Estimated by a model fitted to DFT

baddeleyite-type HfO2, complex of Ag occupying one Hf site and substitutional F on the O site at nearest-neighbour separation; ML-HSE06; binding energy for Ag_Hf(0) + F_O(+1) → Ag_Hf–F_O(+1): 0.55 eV
monoclinic ZrO2, nearest-neighbor pair of substitutional P on the O sublattice and substitutional La on the Zr sublattice; surrogate HSE06; energy released by the reaction La_Zr(-1) + P_O(+5) → La_Zr–P_O(+4): 1.46 eV
hexagonal La2O3 [P-3m1], nearest-neighbour configuration of substitutional Fe on the La site and the F_O substitutional defect; ML-predicted HSE06; reaction energy gain for F_O(-1) + Fe_La(-3) → F_O–Fe_La(-4): 0.43 eV
4H-SiC, complex of tin on the carbon site and interstitial lithium; estimated HSE06; binding energy (positive if they attract) (Sn_C(+1) + Li_i(+1) → Sn_C–Li_i(+2)): 0.17 eV
wurtzite GaN, Re substituting for Ga paired with an extra, interstitial Cl atom; ML-predicted HSE06; neutral complex dissociation energy: 1.31 eV
beta-Si3N4 [P63/m], complex of Mg replacing a Si atom and substitutional Na on the Si sublattice; ML-predicted HSE06; equilibrium binding energy at the valence band's top: 2.02 eV
alpha-quartz SiO2 [P3221], Fe_i defect and the Ge_Si substitutional defect on neighbouring sites; ML-predicted HSE06; defect-pair binding energy for Ge_Si(0) + Fe_i(0) → Ge_Si–Fe_i(0): 0.49 eV
cassiterite (SnO2), C_O substitution next to a Zn atom occupying a Sn site; ML-estimated HSE06; pair binding energy (C_O(+6) + Zn_Sn(-1) → C_O–Zn_Sn(+5)): 4.7 eV
alpha-Al2O3 [R-3c], boron substituting for aluminum next to an extra, interstitial hydrogen atom; surrogate HSE06; Fermi-level-dependent binding energy at mid-gap: 0.99 eV
rhombohedral LaAlO3, vacancy on the Al sublattice directly beside Na occupying one La site; surrogate HSE06; binding energy (positive if they attract) (Fermi level at the valence band's top): 0.43 eV
alpha-Ge, 1NN complex of substitutional Sn on the Ge site with Br occupying one Ge site; surrogate HSE06; binding energy evaluated at the conduction band's bottom: 0.28 eV
wurtzite AlN, As occupying one N site in the first coordination shell of substitutional Ge on the Al site; ML-HSE06; binding energy (attraction positive) for As_N(+1) + Ge_Al(+1) → As_N–Ge_Al(+2): -0.27 eV
wurtzite ZnO [P63mc], nearest-neighbour pair of one Fe atom in place of a host Zn atom and substitutional Be on the Zn site; ML-HSE06; fixed-charge binding energy (q = +1): 0.1 eV
zinc-blende InP, single As atom replacing P and substitutional C on the P site on neighbouring sites; estimated HSE06; equilibrium binding energy at the valence band's top: 0.07 eV
bixbyite Y2O3, Al_Y-Ti_Y pair; ML-HSE06; binding energy (positive if they attract) (Al_Y(0) + Ti_Y(0) → Al_Y–Ti_Y(0)): 0.29 eV
h-BN [P63/mmc], Al_B-P_N complex; surrogate HSE06; binding energy (positive if they attract) (Al_B(0) + P_N(+2) → Al_B–P_N(+2)): 1.44 eV